Machine-learning estimates, not calculations

{"compound": "Al2O3", "space_group": "C2/m", "system": "Ta migration by the interstitial mechanism, θ-phase, charge 0", "method": "estimated DFT-r2SCAN", "migration barrier [eV]": 0.7}
{"compound": "diamond-cubic C", "space_group": "#227", "system": "Mn_i diffusion, q=+3", "method": "ML-predicted DFT-r2SCAN", "migration barrier [eV]": 2.39}
{"compound": "4H-SiC", "space_group": "#186", "system": "vacancy-mediated lanthanum diffusion on the carbon sublattice, q=+3", "method": "surrogate DFT-r2SCAN", "migration barrier [eV]": 5.54}
{"compound": "YF3", "space_group": "Pnma", "system": "Ge migration by the interstitial mechanism, orthorhombic, charge +4", "method": "ML-predicted DFT-r2SCAN", "migration barrier [eV]": 2.04}